Properties predicted by machine learning for possibly hypothetical materials (not simulated directly).

Ba2YMoO6 (space group P21/c) by ML-HSE06 hybrid DFT -> estimated band gap 1.1 eV
lithium bromide (space group I4/mmm) by ML-G0W0 with spin-orbit coupling -> estimated band gap 7.4 eV
Sc₁₈GeTe₂₈ (space group R3) by ML-HSE06 with spin-orbit coupling -> estimated band gap 0.9 eV
RbIn₃Te₅AsP (space group P2₁/c) by ML-HSE06 hybrid DFT -> estimated band gap 1.6 eV